Approximate values from a learned model for materials that may not exist (not calculations).

We ran ML-HSE06 + spin-orbit coupling on the interface of InGaAs (31.25% In) with GaAsP (6.25% P), (001) orientation, at the in-plane lattice constant of In0.375Al0.625As (remark: this method failed a lab check) and found that its CBO (GaAs0.9375P0.0625 relative to In0.3125Ga0.6875As) is 0.25 eV.
When the CdS(0001)–YB2 interface is calculated with ML-r2SCAN with HSE06 band edges (remark: this method failed a lab check), the E_c − E_F at the interface is -0.25 eV.
We ran ML-DFT-r2SCAN on a (101)-oriented Pb2ThS4 surface [Pbcm] and found that its surface energy σ is 0.35 J m-2.
When W3Zr on amorphous SiO2 is calculated with ML-DFT-r2SCAN (remark: a learned potential made the glass), the unrelaxed W_sep is 2.41 J m-2.
When BaHfTiBeN4 [Cmcm] is calculated with ML-DFT-r2SCAN, the predicted electronic band gap is 0.90 eV.
When a neutral oxygen vacancy (V(O)) in CaIn2HfO6 [R3] (O-rich) is calculated with ML-DFT-r2SCAN, the E_form is 4.82 eV.
We ran ML-r2SCAN+rVV10 with HSE06 band edges on I4/mmm NbGa3(101) on R-3m B6As(10-11) (remark: this method failed a lab check) and found that its E_c − E_F at the interface is 1.49 eV.
When Lu2Mo4O15 [P21/c] is calculated with ML-r2SCAN+U, the rigidity modulus is 30.4 GPa.